- amorphous Ti12.1Ge11.2Nb8.6O68.1: ML-r²SCAN with HSE06's shift (remark: a learned potential made the glass; this method failed a lab check) estimated Tauc-plot optical bandgap 4.33 eV
- amorphous Hf16Nb14.8O69.1: ML-r²SCAN with HSE06's shift (remark: a learned potential made the glass; this method failed a lab check) estimated Tauc-plot optical bandgap 4.30 eV
- Sr5Si3 on AlN(10-10): ML-r2SCAN interface energy E_int 1.60 J/m2
- Ca3Ge2Ni7 (P-3m1): ML-r²SCAN+rVV10 modulus of rigidity 47.1 GPa
- TaRb2SCl5 (I4mm): ML-r²SCAN+rVV10 effective mass of holes 1.99 m_e
- Ag3Na2RbAsP5 (P21/c): ML-r²SCAN and r²SCAN+rVV10 ε∞ 8.8
- CrNb3 (Fm-3m): ML-r2SCAN electrical resistivity at 300 K 20.8 micro-ohm cm
- SrGa2O4 (I-4), (100) surface, from the bulk band edges: ML-HSE06 E_vac − E_VBM 8.05 eV
- CoInHfS3 (P21/m), at 300 K: ML-r²SCAN+rVV10 phonon thermal conductivity of the isotopically pure crystal 1.21 W/mK
- CrZn7Cd16Mg8Se32 (C2), Y replacing Zn, in the growth limit that most favours this defect: ML-r²SCAN with HSE06 band edges (remark: further charges may be stable) defect formation enthalpy with the Fermi energy at midgap 1.03 eV
- WSnS4 (P-6m2), neutral W vacancy, W-rich: ML-r²SCAN+rVV10 E_f 5.87 eV
- Pt2Ga (P-4m2), (114) face: ML-r2SCAN vacuum work function 5.10 eV
- Mn impurity in Pd at T = 500 K: ML-r2SCAN ΔG_seg at grain boundaries -0.02 eV
- W2AlMnO8 (Pc): ML-HSE06 ΔEf -2.27 eV per atom
- PbGa2O5 (Cmcm), (100) face, from the bulk band edges: ML-HSE06 E_vac − E_VBM 7.40 eV
- Cu9Rh2Sr (P63/mmc): ML-r2SCAN estimated band-gap energy 0.00 eV
- orthorhombic Sb2Se3(100) deposited on tetragonal SrO2(001): ML-r²SCAN+rVV10 with HSE06 band edges valence band discontinuity ΔEv (positive if higher in the film) 0.69 eV
- MnTa on amorphous Al2O3: ML-r2SCAN (remark: a learned potential made the glass; this method failed a lab check) effective metal work function 3.94 eV
- amorphous As16Ge12Si5Te67: ML-r²SCAN+D3 (remark: a learned potential made the glass) formation energy per atom 0.08 eV per atom
- film of antifluorite Mg2Si(110) on fcc Cu(111): ML-r²SCAN+rVV10 (remark: this method failed a lab check) ideal work of separation (W_sep) 2.26 J/m2
- film of tetragonal MoO2(100) on hexagonal Li3As(10-10): ML-r²SCAN+rVV10 (remark: this method failed a lab check) ideal work of separation (W_sep) 1.09 J/m2
- Dy2CaS4 (Pnma): ML-HSE06 (remark: without LO-TO splitting) highest Γ-point phonon frequency 346 cm⁻¹
- Sb (C2/m), dilute Co solute: ML-r²SCAN+rVV10 solution energy referenced to the solute's elemental chemical potential 1.27 eV
- TbNaO2 (R-3m): ML-HSE06 (remark: 4f levels left out) estimated band-gap energy 5.83 eV
- Tm5Ba6GeSb5 (P1), migration of the Ba vacancy, path: the easiest: ML-r²SCAN+rVV10 on a learned potential's paths E_mig 0.88 eV
- LaInWO6 (P312): ML-r2SCAN bulk modulus K 138 GPa
- CrCdO3 (Pnma): ML-HSE06, on the structure from r²SCAN+U ε∞ 7.01
- LaBSe3 (P21/c): ML-r2SCAN electron band mass 1.76 m_e
- Zn2Rb3Cs3GeSe7 (C2/c): ML-r2SCAN (remark: without LO-TO splitting) highest Γ-point phonon frequency 283 cm⁻¹
- Nb3NiSi2 (P42/mmc), (211) surface: ML-r2SCAN γ_surf 2.40 J/m2
- Zn2Mn2Yb (I4/mmm): ML-r2SCAN plasma frequency 2.80 eV
- PdBa2H4 (Pnma), (210) face: ML-r2SCAN E_vac − E_VBM 3.47 eV